Estimated by a model fitted to DFT

Crystal & Space group & System & Functional & Migration barrier [eV] \\
\hline
GeO2 & P42/mnm & Ca migration by the vacancy mechanism, rutile, on Ge's site, paired with a vacancy of Ge, charge -6 & estimated DFT (r2SCAN) & 2.51 \\
Ga2O3 & C2/m & Mn migration by the interstitial mechanism, β-phase, charge 0 & ML-estimated DFT (r2SCAN) & 0.09 \\
ZnSe & F-43m & Zr migration by the vacancy mechanism, zinc-blende, on Zn's site, paired with a vacancy of Zn, charge 0 & ML-predicted DFT (r2SCAN) & 1.64 \\
bixbyite In$_2$O$_3$ & Ia$\bar{3}$, No. 206 & zirconium hopping between interstitial positions, q = +2 & estimated DFT (r2SCAN) & 1.81 \\
ZrO2 & P42/nmc & Mg migration by the interstitial mechanism, tetragonal, charge +2 & surrogate hybrid DFT (HSE06) & 2.07 \\
zinc-blende CdTe & F$\bar{4}$3m, No. 216 & tantalum hopping between interstitial positions, q = +2 & estimated DFT (r2SCAN) & 1.31 \\
polar orthorhombic HfO$_2$ & Pca2$_1$, No. 29 & ruthenium hopping between interstitial positions, q = +2 & ML-DFT (r2SCAN) & 2.98 \\
θ-Al$_2$O$_3$ & C2/m, No. 12 & tantalum hopping between interstitial positions, q = +2 & surrogate DFT (r2SCAN) & 1.24 \\